These calculated values have been blurred a little, so none is exact

zinc-blende SiGe, fluorine–fluorine complex (F_i–F_i), chemically ordered alloy by approximate hybrid DFT (HSE06) (remark: F_i–F_i(0) can rearrange into a lower defect; F_i can rearrange into a lower defect) => binding energy Eb for Fermi level in the middle of the gap (positive means attraction) 0.62 eV
4H-carborundum, arsenic–oxygen complex (As_Si–O_i) by approximate hybrid DFT (HSE06) => binding energy Eb for neutral defects (positive means attraction) 0.14 eV
wurtzite gallium(III) nitride, calcium–manganese complex (Ca_Ga–Mn_Ga) by approximate hybrid DFT (HSE06) => binding energy Eb for neutral defects (positive means attraction) 1.12 eV
CuAu-I ordered InGaAs2 (P-4m2), vacancy of As next to a vacancy of In, an ordered alloy by approximate hybrid DFT (HSE06) (remark: v_In can rearrange into a lower defect) => binding energy Eb for neutral defects (positive means attraction) 2.38 eV
zinc-blende gallium(III) arsenide (F-43m), arsenic–carbon complex (As_Ga–C_As) by approximate hybrid DFT (HSE06) => binding energy Eb for As_Ga^•• + C_As′ ⇌ (As_Ga-C_As)^• (positive means attraction) 0.63 eV
α-quartz SiO2 (P3221), Zr on Si's site next to interstitial Cu by approximate hybrid DFT (HSE06) => binding energy Eb for Zr_Si^× + Cu_i^• ⇌ (Zr_Si-Cu_i)^• (positive means attraction) 0.4 eV
o-hafnium dioxide (Pca21), nitrogen–scandium complex (N_O–Sc_Hf) by approximate hybrid DFT (HSE06) => binding energy Eb for N_O^•• + Sc_Hf′ ⇌ (N_O-Sc_Hf)^• (positive means attraction) 0.88 eV
monoclinic zirconium oxide, gallium–silicon complex (Ga_Zr–Si_Zr) by approximate hybrid DFT (HSE06) => binding energy Eb for Ga_Zr′ + Si_Zr^× ⇌ (Ga_Zr-Si_Zr)′ (positive means attraction) 0.84 eV
wurtzite aluminium nitride, titanium–zinc complex (Ti_Al–Zn_Al) by approximate hybrid DFT (HSE06) => binding energy Eb for Ti_Al^• + Zn_Al^× ⇌ (Ti_Al-Zn_Al)^• (positive means attraction) -0.57 eV